Predictions of a model fitted to DFT:

According to ML-r2SCAN+rVV10, a-Sc0.59Y0.41O0.913N0.391 (remark: a learned potential made the glass) has a ΔEf of -3.13 eV/atom.
According to ML-HSE06, orthorhombic C2H12Br6O6S2Cd in Fdd2 has a predicted bandgap of 4.71 eV.
According to ML-r2SCAN, orthorhombic LaRuZr in Pnma has a formation enthalpy of -0.35 eV/atom.
At the ML-r2SCAN level, Ni61Zr31Hf8 metallic glass (remark: a learned potential made the glass) shows a ΔEf of -0.34 eV/atom.
At the ML-r2SCAN level, A-type neodymium oxide (temperature: 300) shows an isotopically pure average lattice thermal conductivity at 300 K (r2SCAN, BTE) of 5.6 W/mK.
According to ML-r2SCAN+rVV10 with HSE06 band edges, a film of orthorhombic ScGe2(010) on orthorhombic BaH2(011) (remark: this method failed a lab check) has an electron Schottky barrier of 0.97 eV.
At the ML-r2SCAN level, PtPb4 on H-terminated diamond(001) shows an interfacial energy of 0.68 J m-2.
At the ML-r2SCAN+rVV10 level, amorphous 71.6MgO-13.6Ga2O3-14.8ZnO (mol%) (remark: a learned potential made the glass) shows a density of 3.92 g/cm^3.
According to ML-r2SCAN with HSE06's shift, amorphous Ge12S81Te7 (remark: a learned potential made the glass; this method failed a lab check) has a predicted Tauc gap of 1.93 eV.
According to ML-HSEsol, Lu2Mg2SeS4 in P4/mmm has a predicted bandgap of 1.93 eV.
At the ML-r2SCAN level, a Sn contact on BP(110) shows an interfacial energy of 1.40 J m-2.
At the ML-r2SCAN with hybrid band edges level, amorphous La2Ba2O5 on GaN (remark: a learned potential made the glass; this method failed a lab check) shows a CBO (La2Ba2O5 − GaN) of 1.20 eV.
According to ML-r2SCAN+rVV10, amorphous Nb64Ge36 oxide (remark: a learned potential made the glass) has a ΔEf of -2.46 eV/atom.
At the ML-r2SCAN level, orthorhombic Mg8InGaPd4Au2 in Amm2 shows a bulk elastic modulus of 86 GPa.
At the ML-r2SCAN+rVV10 with HSE06 band edges level, the olivine-type Ca2GeO4(100)/cubic InP(110) interface shows a VBO (Ca2GeO4 − InP) of -2.08 eV.
At the ML-r2SCAN+rVV10 with HSE06 band edges level, a Li substitutional on Hg in monoclinic Ag2HgSnTe3S in Cm (under the most favorable growth conditions for the defect) (remark: further charges may be stable) shows a defect formation energy at mid-gap of 0.40 eV.
According to ML-r2SCAN, monoclinic barium orthogermanate (Ba2GeO4) in P2_1/c has an effective mass of holes of 8.0 m₀.
According to ML-r2SCAN, the Be3Sc–ZrO2 interface (remark: a learned potential made the glass; this method failed a lab check) has an effective work function (EWF) of 3.64 eV.
At the ML-r2SCAN level, monoclinic Ba6Y2Sc4O15 in P2/c shows a G-modulus of 51 GPa.
According to ML-r2SCAN+rVV10, monoclinic K4Pr2Te3S4 in P2 has a G-modulus of 17.4 GPa.
At the ML-HSE06 level, Rb2K5Au3O2 in I4/mmm shows a predicted bandgap of 1.33 eV.
According to ML-r2SCAN, from the Fermi surface, monoclinic Ca2Ni2Ge2N in C2/m has a directionally averaged Drude plasma energy of 3.60 eV.
At the ML-r2SCAN level, monoclinic Be8Ni8Cr14UO40 in P2/m shows an electronic dielectric constant of 5.20.
At the ML-RPBE level, a (001) slab of monoclinic Sc2Pd3Ga2 in C2/m shows an energy of adsorption of OOH (GGA-RPBE) of 2.55 eV.